formula  space group  theory  estimated smallest same-k valence-to-conduction gap with SOC [eV]
BaRa16Sr7Po8O48  C2/c  ML-r2SCAN  1.89
rhombohedral NaMg₃SbO₆  R3̄c, #167  ML-r2SCAN  4.00
orthorhombic Ca₃(PO₄)₂  I222, #23  ML-r2SCAN  6.16
orthorhombic RbKS  Pnma, #62  ML-r²SCAN+rVV10  2.91
triclinic C₁₅H₁₃IAs₂OCl  P1̄, #2  ML-HSE06  3.24
orthorhombic Ag₂HgSiTe₂S₂  Fmm2, #42  ML-r²SCAN+rVV10  0.31
triclinic Cs₃Rb₄Li₃H₁₀  P1̄, #2  ML-HSE06  3.99
monoclinic BaBiBO₄  P2₁/m, #11  ML-HSE06  3.80
K2In3F11  P21/c  ML-HSE06  6.49
triclinic C₁₆H₂₆NiO₂S₄  P1̄, #2  ML-HSE06  3.10
tetragonal Mg₄As₂O  I4/mmm, #139  ML-r2SCAN  2.10
Cs2Hg3Ge2S8  P-1  ML-r²SCAN+rVV10  2.31
orthorhombic Cs₂Zn₃SiAs₄  C222, #21  ML-HSE06  0.73
tetragonal Cs₃MnH₈  I4̄2m, #121  ML-r2SCAN  2.21
cubic Cu₂Ge₂Se₃  I2₁3, #199  ML-HSE06  1.33
cubic CuScBi₂S₅  F4̄3m, #216  ML-HSE06  1.47
monoclinic Li₄TaIn₃O₈  P2₁/c, #14  ML-HSE06  2.37
monoclinic CaCdHf₂O₆  P2₁/m, #11  ML-r2SCAN  3.80
TiTe2S6  C2/m  ML-r²SCAN+rVV10  0.64
trigonal SrBeBiH  P3̄m1, #164  ML-HSE06  1.60
trigonal K₂ThI₆  P3̄1m, #162  ML-HSE06  4.03
TaC2H6SeI5  Cmc21  ML-HSE06  1.92
monoclinic Rb₂In₂TeSe₃  C2, #5  ML-r²SCAN+rVV10  2.02
orthorhombic Bi₃AlO₆  Cmc2₁, #36  ML-GW (G₀W₀@r²SCAN)  3.66